Estimates for ideal, clean interfaces

{"compound": "HfSiO4(110)/PbClF(001)", "method": "ML-predicted r²SCAN+rVV10", "W_sep [J/m^2]": 0.3}
{"compound": "Ir(001) on Si3N4(0001) (α-silicon nitride structure)", "method": "ML-predicted r²SCAN+rVV10", "remark": "this method failed its lab check", "W_sep [J/m^2]": 2.3}
{"compound": "Pd3Te2(110)/Bi2O2Te(101)", "method": "ML-predicted r²SCAN+rVV10", "remark": "this method failed a lab check: work of separation", "W_sep [J/m^2]": 0.9}
{"compound": "Ba2BiSbO6(10-14)/CdSnAs2(110)", "method": "ML-predicted r²SCAN+rVV10", "W_sep [J/m^2]": 0.7}
{"compound": "YMg(100)/BaHI(001)", "method": "ML-predicted r²SCAN+rVV10", "remark": "this method failed a lab check: work of separation", "W_sep [J/m^2]": 0.5}
{"compound": "AuSn(0001)/hexagonal Si3N4(0001)", "method": "ML-predicted r²SCAN+rVV10", "remark": "this method failed a lab check: work of separation", "W_sep [J/m^2]": 2}
{"compound": "MnAs(10-10)/ZrRh3(100)", "method": "ML-predicted r²SCAN+rVV10", "W_sep [J/m^2]": 3.2}
{"compound": "Mo(111)/Li3Sb(111)", "method": "ML-predicted r²SCAN+rVV10", "remark": "this method failed a lab check: work of separation", "W_sep [J/m^2]": 2}
{"compound": "P4/nmm HfSiS(001) on I41/a ZrGeO4(001)", "method": "ML-predicted r²SCAN+rVV10", "remark": "this method failed a lab check: work of separation", "W_sep [J/m^2]": 1.4}
{"compound": "Ta2Se(001)/Ta3N5(110)", "method": "ML-predicted r²SCAN+rVV10", "remark": "this method failed a lab check: work of separation", "W_sep [J/m^2]": 0.5}
{"compound": "Pm-3m CoGa(110) on P-42m AgIn5Se8(001)", "method": "ML-predicted r²SCAN+rVV10", "remark": "this method failed a lab check: work of separation", "W_sep [J/m^2]": 0.8}
{"compound": "Li2O(110) (antifluorite type)–Ir(111) interface", "method": "ML-predicted r²SCAN+rVV10", "remark": "this method failed a lab check: a work of adhesion's change between two substrates", "W_sep [J/m^2]": 1.5}
{"compound": "Pa(101)/Nb5Te4(100)", "method": "ML-predicted r²SCAN+rVV10", "W_sep [J/m^2]": 1.8}
{"compound": "IrSi(010)/CaMg2N2(0001)", "method": "ML-predicted r²SCAN+rVV10", "remark": "this method failed a lab check: work of separation", "W_sep [J/m^2]": 1.7}
{"compound": "Nb2AlC(0001)/Au(111)", "method": "ML-predicted r²SCAN+rVV10", "W_sep [J/m^2]": 4.2}
{"compound": "Ti2AlC(0001)/Hf(10-11)", "method": "ML-predicted r²SCAN+rVV10", "W_sep [J/m^2]": 4}
{"compound": "Mo3Ge(100)/NiSi2(110)", "method": "ML-predicted r²SCAN+rVV10", "W_sep [J/m^2]": 3.1}
{"compound": "CaAg(001)/Ni3Ge(110)", "method": "ML-predicted r²SCAN+rVV10", "W_sep [J/m^2]": 2.7}
{"compound": "MgTiO3(10−14) (ilmenite type)–Cu(001) interface", "method": "ML-predicted r²SCAN+rVV10", "remark": "this method failed a lab check: a work of adhesion's change between two substrates", "W_sep [J/m^2]": 1}
{"compound": "Bi2Ru2O7(100)/LiPb(11-20)", "method": "ML-predicted r²SCAN+rVV10", "W_sep [J/m^2]": 2.1}
{"compound": "Pm-3m NbRh3(110) on P4/nmm AgLaOS(001)", "method": "ML-predicted r²SCAN+rVV10", "remark": "this method failed a lab check: work of separation", "W_sep [J/m^2]": 2.5}
{"compound": "Fm-3m Co(111) on Pnma PtGe(011)", "method": "ML-predicted r²SCAN+rVV10", "W_sep [J/m^2]": 2.7}
{"compound": "KI(100)/RbHgF3(100)", "method": "ML-predicted r²SCAN+rVV10", "W_sep [J/m^2]": 0.7}
{"compound": "PdTe2(0001)/Ti8C5(0001)", "method": "ML-predicted r²SCAN+rVV10", "W_sep [J/m^2]": 3.1}
{"compound": "LaZn5(10-10)/Ca3Ti2O7(100)", "method": "ML-predicted r²SCAN+rVV10", "remark": "this method failed a lab check: work of separation", "W_sep [J/m^2]": 1.1}
{"compound": "LaMg3(110)/LuRh2(110)", "method": "ML-predicted r²SCAN+rVV10", "W_sep [J/m^2]": 3.4}
{"compound": "Al2O3(11−20) (corundum structure)–AgMg(110) interface", "method": "ML-predicted r²SCAN+rVV10", "remark": "this method failed a lab check: a work of adhesion's change between two substrates", "W_sep [J/m^2]": 1.1}
{"compound": "Nb4O5(100)/ScPt(110)", "method": "ML-predicted r²SCAN+rVV10", "W_sep [J/m^2]": 3.3}
{"compound": "HoAs(100)/TiO(201)", "method": "ML-predicted r²SCAN+rVV10", "W_sep [J/m^2]": 2}
{"compound": "Ni2Ge(100)/HfO2(010) (Pbca)", "method": "ML-predicted r²SCAN+rVV10", "remark": "this method failed a lab check: work of separation", "W_sep [J/m^2]": 1.4}
{"compound": "Sr(10-11)/Ba3In2O6(001)", "method": "ML-predicted r²SCAN+rVV10", "remark": "this method failed a lab check: work of separation", "W_sep [J/m^2]": 1.3}
{"compound": "tetragonal YSi2(001)/SnTe(111)", "method": "ML-predicted r²SCAN+rVV10", "remark": "this method failed a lab check: work of separation", "W_sep [J/m^2]": 0.7}